Machine-learned estimates follow: all values approximate what the named method would give, and none is a calculation or measurement. Some random noise has been added.

Density functional theory with ML-HSE06 puts the pair binding energy for the nearest-neighbour pair of one Ni atom in an interstitial position and Sc at a site normally held by Si in SiGe, ordered as zinc blende (the real alloy is random) (remark: all defects neutral) at 1.5 eV.
Question: For the dopant-decorated vacancy C4V in germanium after capturing an interstitial Na atom (remark: all defects neutral), what is the binding energy of the added interstitial in ML-HSE06? Answer: 3.70 eV.
Within the ML-HSE06 approximation, the pair binding strength (energy by which the neutral pair lies below its separate neutral constituents) for H substituting for Ge as a nearest neighbour of the Pt-on-Ge substitution in germanium takes the value about 1.2 eV.
For the C_i defect as a nearest neighbour of Li occupying one Si site in SiGe, the binding energy (separated minus paired, all defects neutral) expected from ML-HSE06 is 2.1 eV.
If ML-HSE06 is used for germanium containing S on the Ge sublattice and a substitutional Bi atom as nearest neighbours, the resulting neutral complex binding energy is 1.0 eV.
